{"compound": "FeAlGe", "space_group": "#129", "system": "Al_Ge + Ge_Al antisite pair, charge: 0", "method": "ML-r²SCAN", "energy required to interchange two atoms on nearby lattice sites [eV]": 0.61}
{"compound": "P-3m1 CaO2H2(0001) on F-43m BeSe(110)", "method": "ML-r²SCAN+rVV10 with HSE06 band edges", "VBM of CaO2H2 relative to BeSe [eV]": 0.42}
{"compound": "β-Al0.75Ga1.25O3/β-Al1.5In0.25Ga0.25O3, pseudomorphic on β-Al1.25In0.25Ga0.5O3(010)", "method": "an ML model of a dielectric-dependent hybrid with spin–orbit coupling", "remark": "this method failed a lab check", "CBM of β-Al1.5In0.25Ga0.25O3 relative to β-Al0.75Ga1.25O3 [eV]": 0.17}
{"compound": "W2As3", "space_group": "#12", "method": "ML-HSE", "predicted Eg [eV]": 0.00}
{"compound": "Sc6NbAl3", "space_group": "P21/m", "method": "ML-r²SCAN, quasi-harmonic to first order", "average linear CTE at 300 K (r2SCAN) [10⁻⁶/K]": 10.3}
{"compound": "glassy silicon tantalum oxynitride (Si0.82Ta0.18O1.572N0.345)", "method": "ML-r²SCAN", "remark": "a learned potential made the glass", "predicted band gap including tail states [eV]": 2.67}
{"compound": "Sr2Pd2Sb3", "space_group": "#63", "system": "Sr_Pd + Pd_Sr antisite pair, charge: 0", "method": "ML-r²SCAN", "energy required to interchange two atoms on nearby lattice sites [eV]": 2.42}
{"compound": "glassy Sr0.77Y0.13Si0.1Ox", "method": "ML-r²SCAN with HSE06's shift", "remark": "a learned potential made the glass; this method failed a lab check", "predicted E_Tauc [eV]": 4.24}
{"compound": "In0.0625Ga0.9375As/In0.4375Ga0.5625P, pseudomorphic on In0.625Al0.375As(001)", "method": "ML-HSE06 with spin–orbit coupling", "remark": "this method failed a lab check", "CBM of In0.4375Ga0.5625P relative to In0.0625Ga0.9375As [eV]": 0.38}
{"compound": "RbBi3O4I2", "space_group": "#38", "method": "ML-r²SCAN", "CBM effective mass [mₑ]": 0.46}
{"compound": "β-AlIn0.5Ga0.5O3/β-Y2O3, pseudomorphic on β-Ga2O3(−201)", "method": "an ML model of a dielectric-dependent hybrid with spin–orbit coupling", "remark": "this method failed a lab check", "VBM of β-AlIn0.5Ga0.5O3 relative to β-Y2O3 [eV]": 0.11}
{"compound": "L12 VRh3", "system": "neutral rhodium monovacancy, μ_Rh at the Rh-rich limit", "method": "ML-r²SCAN", "defect formation enthalpy ΔHf [eV]": 2.72}
{"compound": "TbNi4Bi", "space_group": "#7", "method": "ML-r²SCAN", "bulk resistivity at room temperature [μΩ-cm]": 51}
{"compound": "Mg9Zr6Cr2MoO27", "space_group": "#12", "method": "ML-r²SCAN+U and HSE06", "ε(0)": 15.9}
{"compound": "DyPdGe", "space_group": "#59", "system": "(001) facet", "method": "ML-r²SCAN", "vacuum work function [eV]": 3.10}
{"compound": "Rb6CaBr8", "space_group": "#148", "method": "ML-r²SCAN+rVV10", "remark": "without LO-TO splitting", "ω_max(Γ) [cm⁻¹]": 182}
{"compound": "V8Mo5W5O50", "space_group": "#82", "method": "ML-r²SCAN+U and HSE06", "high-frequency relative permittivity": 4.94}
{"compound": "glassy silicon aluminum lanthanum boron oxynitride (Si0.54Al0.26La0.14B0.06O1.377N0.262)", "method": "ML-r²SCAN with HSE06's shift", "remark": "a learned potential made the glass; this method failed a lab check", "predicted E_Tauc [eV]": 5.68}
{"compound": "AlPaO4", "space_group": "#166", "system": "(0001) facet", "method": "ML-r²SCAN", "H2O adsorption energy using the regularized-restored SCAN (r²SCAN) functional [eV]": -0.86}
{"compound": "MgSn7O8", "space_group": "#156", "system": "tin antisite on the magnesium site, in the growth limit that most favours this defect", "method": "ML-r²SCAN with HSE06 band edges", "remark": "further charges may be stable", "defect formation energy at mid-gap [eV]": 0.79}
{"compound": "Ag2MgMn2O6", "space_group": "R-3", "system": "(10-11) surface", "method": "ML-r²SCAN+U", "surface energy γ [J m-2]": 1.06}
{"compound": "cubic CuI(110)/LaRhO3(110) interface", "method": "ML-r²SCAN+rVV10 with HSE06 band edges", "VBM of CuI relative to LaRhO3 [eV]": 0.30}
{"compound": "Pd(111) on AlN(11−20) (wurtzite structure)", "method": "ML-r²SCAN+rVV10", "remark": "this method failed a lab check", "work of interfacial separation per unit area [J m-2]": 2.29}
{"compound": "Y2Ni3RhGe4", "space_group": "#115", "method": "ML-r²SCAN", "plasma energy ħω_p [eV]": 4.26}